ML estimates for real and hypothetical materials.

* amorphous Ga₂₅Te₇₅: ML-r2SCAN+rVV10 (remark: a learned potential made the glass) density 5.45 g/cm^3
* largely disordered AlY/ZrO₂ gate stack, with 4.5 interfacial O atoms per nm²: ML-r²SCAN (remark: a learned potential made the glass; this method failed a lab check) effective gate work function φm,eff 3.46 eV
* Nb-Ni-Zn compound Nb₆NiZn in I4/mmm: ML-r²SCAN plasma frequency ωp 4.04 eV
* SrRe/SiO₂ gate stack: ML-r²SCAN (remark: a learned potential made the glass) work of adhesion Wad for rigid separation 2.41 J m⁻²
* iodine in silver at 700 K: ML-r²SCAN GB segregation free energy -0.61 eV
* F-43m BN(110) on P4mm BaTiO3(110), fit 2: ML-r2SCAN+rVV10 with HSE06 band edges valence band offset (BN relative to BaTiO₃) 1.50 eV
* CuSb₂S₄ in Fd3̄m, (1 0 0) face: ML-r²SCAN E_vac − EF 5.10 eV
* I₂Cu₂TeMnF₂ in P4mm: ML-r²SCAN high-frequency dielectric constant ε∞ 5.70
* TlTaS3 in Pnma, O on S's site: ML-r2SCAN with HSE06 band edges (remark: further charges may be stable) (-/0) level relative to the valence band maximum 1.41 eV
* TlTaCa₄OF₁₂ in P1: ML-r2SCAN, quasi-harmonic to first order mean linear thermal expansion coefficient at 300 K from r2SCAN 19.3 10⁻⁶/K
* InₓGa₁₋ₓAs (x = 0.375)/InₓAl₁₋ₓP (x = 0.5) heterostructure, coherently strained to (001)-oriented InAs: ML-HSE06 + SOC (remark: this method failed a lab check) valence band offset (In₀.₃₇₅Ga₀.₆₂₅As relative to In₀.₅Al₀.₅P) 0.52 eV
* Sr₃Nb/ZrO₂ gate stack, with 7 interfacial O atoms per nm²: ML-r²SCAN (remark: a learned potential made the glass) work of adhesion Wad for rigid separation 3.17 J m⁻²
* Na(110) bonded to Ga₂O₃(010) (β-gallia structure): ML-r2SCAN+rVV10 (remark: this method failed a lab check) separation work 1.56 J m⁻²
* Si₂SeS₃ in Cm: ML-HSE06 high-frequency dielectric constant ε∞ 3.99
* silicon in R3̄m, migration of the Si vacancy, path: the easiest: ML-r2SCAN+rVV10 on a learned potential's paths migration energy 0.32 eV
* ScZrO in Immm: ML-r²SCAN electrical resistivity at 300 K 53 μΩ-cm